# A fitted model's guesses for known or invented materials (not first-principles results)

Within ML-r2SCAN, RhPt3Ge2 in Ibam is found to have an optical reflectivity R at 450 nm of 50.6 %.

MgRhSi11 in C2/m was studied in ML-r2SCAN, where its optical reflectivity R at 450 nm equals 51.4 %.

Within ML-r2SCAN, HfGa12Ge3Mo4Rh16 in P4/mmm is found to have an optical reflectivity R at 450 nm of 50.0 %.

Zr4C2BiSb in P-6m2 was studied in ML-r2SCAN, where its optical reflectivity R at 450 nm equals 42.7 %.

RhBi2 in P-1 was studied in ML-r2SCAN+rVV10, where its optical reflectivity R at 450 nm equals 54.4 %.

FeBi in I41md was studied in ML-r2SCAN, where its optical reflectivity R at 450 nm equals 55.0 %.

Within ML-r2SCAN, In4Cu2Pd in R-3m is found to have an optical reflectivity R at 450 nm of 71.8 %.

HfTi7Sb2 in I4/mmm was studied in ML-r2SCAN, where its optical reflectivity R at 450 nm equals 48.3 %.

V12Ga3C8 in P63/mcm was studied in ML-r2SCAN, where its optical reflectivity R at 450 nm equals 49.5 %.

ScB3 in P6/mmm was studied in ML-r2SCAN, where its optical reflectivity R at 450 nm equals 37.0 %.

Within ML-r2SCAN, AgSc4Pt5 in P4/mmm is found to have an optical reflectivity R at 450 nm of 34.3 %.

Within ML-r2SCAN, Cu4Au4V3 in Immm is found to have an optical reflectivity R at 450 nm of 56.2 %.

Fe6CoGa in P4/mmm was studied in ML-r2SCAN, where its optical reflectivity R at 450 nm equals 52.3 %.

Al2Ag8GeTeSe2 in P-1 was studied in ML-r2SCAN+rVV10, where its optical reflectivity R at 450 nm equals 44.3 %.

BaAu2Ga5 in Immm was studied in ML-r2SCAN, where its optical reflectivity R at 450 nm equals 65.7 %.

Within ML-r2SCAN, LaGa12Rh5 in Cm is found to have an optical reflectivity R at 450 nm of 51.5 %.